Estimated by a model fitted to DFT

* Nb₅Te₄(110) [I4/m] on TbZn(100) [Pm3̄m]: estimated r²SCAN+rVV10 ideal work of separation (W_sep) 1.91 J/m²
* Mo₃B₂(100) [P4/mbm] on WC(112̄0) [P6̄m2]: estimated r²SCAN+rVV10 ideal work of separation (W_sep) 5.2 J/m²
* LaMg(100) [Pm3̄m] on PdHg(101) [P4/mmm]: estimated r²SCAN+rVV10 ideal work of separation (W_sep) 2.47 J/m²
* C2/m CoGe(100) on P-3m1 Tm2O2S(0001): estimated r²SCAN+rVV10 (remark: this method failed a lab check: work of separation) ideal work of separation (W_sep) 1.28 J/m²
* YB₂(112̄0) [P6/mmm] on Ca₂SnO₄(101) [Pbam]: estimated r²SCAN+rVV10 (remark: this method failed a lab check: work of separation) ideal work of separation (W_sep) 1.78 J/m²
* Rh₂P(111) [Fm3̄m] on WN(0001) [P6̄m2]: estimated r²SCAN+rVV10 ideal work of separation (W_sep) 4.07 J/m²
* Pm-3m Cu3Au(111) on P6/mmm LaZn5(0001): estimated r²SCAN+rVV10 ideal work of separation (W_sep) 3.09 J/m²
* MoC(101̄0) covered by Sn(100): estimated r²SCAN+rVV10 (remark: this method has passed no lab check, and failed one on pairs that react) separation work 1.97 J/m²